Estimates, from a fitted model

Table. ML-estimated bulk modulus [GPa].
CsGe(SiO3)2 is 51
Li2MgI4 [I4/mmm] is 19.0
HoGeBiO5 is 99
SrCd(SiO3)2 is 103
SrTiGeS4.5Se0.5 is 43.8
Ba3W0.04Mo0.96NbO8.5 [R-3m] is 73
Ce6Ru2In is 45.2
S0.06Se0.94 is 14.7
W3CO2 is 304
Mg0.56Ni0.44O is 167
ZnCuO2 is 125
Cu3Sb2S is 70
Zr0.93O0.2Se1.8 is 40.6
BaNb7 is 106
neodymium dioxide is 156
TbCrSb3 is 81
Rb2MgC2O6 is 49.8
TbGaSi is 84
GaSSb2 is 38.2
ZnCr2Te4 is 57
BaSr3Sn2 is 26.8
ZnMoSO is 88
Ce2Zn8Rh is 81
Mg2CoH6 is 71
LaCo4P12 is 150
Mg0.85Fe0.15O is 163
GaCr(BRh)2 is 223
Si0.1BW0.9 is 345
TmP0.01V0.99O4 is 142
Ta0.9Mo0.1 is 202
PbCuF4 is 60
W0.7979Mo0.2251Sb is 147